Estimates, from a fitted model

Columns: ML-estimated forbidden gap [eV]; ML-estimated Young's modulus [GPa]; ML-estimated total thermal conductivity [W/(cm K)]; ML-estimated volume per atom [Å³]
Cu2HgSnSe0.2S3.8 = 0.90, 63, 0.0150, 21
Bi0.9In1.1Se3 = 0.91, 40.5, 0.0057, 27
La3AgGeSe7 = 1.98, 72, 0.0074, 26
Cs2VCuS4 = 1.80, 25.4, 0.0102, 29
PbO0.99S0.01 = 2.18, 41.5, 0.0278, 19.8
CuLi8O12Re2 (P-1) = 1.87, 124, 0.0251, 9.1
Mn3Bi6S10I (Pnma) = 0.95, 47.4, 0.0080, 24
Ti0.8Ag0.2O = 0.53, 197, 0.0429, 11.2
LuHfMgF9 = 9.72, 108, 0.0280, 14.6
Rb9NdAs4 = 0.77, 18.3, 0.0058, 39
Li2TeIrO6 (Pnn2) = 1.28, 136, 0.0413, 10.5
FeNiPbF8 = 2.71, 64, 0.0167, 13.5
BiZnAsO = 0.66, 57, 0.0402, 20
Tl2Ni3O4 = 1.74, 72, 0.0352, 14.1
CsZn2BBr2O3 = 5.95, 31.8, 0.0172, 24
BiO6TaSr1.47Ba0.53 = 3.02, 137, 0.0115, 15.0
EuSb4Te7 = 0.34, 48.1, 0.0081, 32
LaBiO3 = 2.70, 90, 0.0142, 16.5
CaRuO2I = 1.39, 67, 0.0251, 18.7
Bi0.25Sb1.75Se2.73S0.27 = 1.06, 37.8, 0.0064, 27
Co0.92Ni0.08Sb3 = 0.25, 146, 0.070, 23
Cs4K9Sb4O12 = 3.50, 29.5, 0.0087, 24
Dy0.98Lu0.02OF (P4/nmm) = 6.67, 178, 0.0409, 13.3
Al0.02Y2.98InS6 = 2.38, 77, 0.0160, 23
K2Ca3Ti4O12 = 3.52, 185, 0.0250, 12.4
MgCd1.5Be0.5As2 = 0.92, 69, 0.0166, 22
Rb5LiInPS7 = 2.99, 24.0, 0.0063, 29
PbTe0.51Mg0.09Se0.35S0.05 (Fm-3m) = 0.44, 58, 0.0063, 31
CsLaO2 = 4.48, 92, 0.0194, 21
Ag2GeO3 = 1.96, 49.0, 0.0115, 14.3
Bi0.024Rb0.016Te0.06Pb0.98Se0.98 = 0.24, 64, 0.0111, 29
CaZnTeO = 2.78, 64, 0.0241, 21